These calculated values have been blurred a little, so none is exact.

If approximate r2SCAN is used for the Ge/Si(001) interface, the resulting valence band offset ΔE$_v$ (positive if lower in Si) is 0.7 eV.
As for the Si$_{0.75}$Ge$_{0.25}$/Si(001) heterointerface (remark: the alloy is an ordered stand-in), the valence band offset ΔE$_v$ (positive if lower in Si) with approximate r2SCAN comes out at 0.36 eV.
Note on the interface of In0.5Ga0.5P on GaAs(001): valence band offset ΔE$_v$ (positive if lower in GaAs) with approximate r2SCAN is about -0.34 eV.
With approximate HSE06, the valence band offset ΔE$_v$ (positive if lower in GaN) for the AlN/GaN(0001) interface is -0.42 eV.
Approximate HSE06 predicts the valence band offset ΔE$_v$ (positive if lower in Si$_{0.75}$Ge$_{0.25}$) for the interface of Si on Si0.75Ge0.25(001) (remark: the alloy is an ordered stand-in) to be about 0.10 eV.
Note on the interface of Ge on Si(001): valence band offset ΔE$_v$ (positive if lower in Si) with approximate r2SCAN is 1.0 eV.
Estimated valence band offset ΔE$_v$ (positive if lower in Si) for the Ge/Si(111) interface (approximate HSE06): 0.8 eV.
Evaluating the valence band offset ΔE$_v$ (positive if lower in Si) for the interface of Ge on Si(001) with approximate r2SCAN gives about 0.76 eV.
In this work, the valence band offset ΔE$_v$ (positive if lower in GaAs) for the Al$_{0.5}$Ga$_{0.5}$As/GaAs(001) interface at the approximate HSE06 level is -0.16 eV.
With the approximate HSE06 functional, the valence band offset ΔE$_v$ (positive if lower in GaAs) for the AlAs/GaAs(001) interface works out to -0.45 eV.
We report the approximate HSE06 valence band offset ΔE$_v$ (positive if lower in Si) for the Ge/Si(111) interface as about 0.94 eV.
